Estimates, from a fitted model

For each compound: ML-estimated total thermal conductivity [W m⁻¹ K⁻¹]; ML-estimated melting point T_m [kelvins]; ML-estimated linear thermal expansivity [10⁻⁶/K]; ML-estimated elastic modulus [GPa]
Au0.95Na0.05Se: 0.84 824 17.4 33
Hg0.5Cu0.5Cr2S4 [F-43m]: 2.26 1488 8.4 90
SeCl0.72F5.28: 1.09 194 35.2 11
Sc0.15Al0.85N [P63mc]: 8.4 2384 4.7 260
Ba3 Ni8 P14: 10.9 1430 11.7 130
Au1 Ni1 Sn1: 41.4 1072 14.9 120
As2 Ga3 Ge3 P3: 6.1 1080 7.4 100
Cs1 In1 Nd4 Se8: 0.64 1547 14.0 58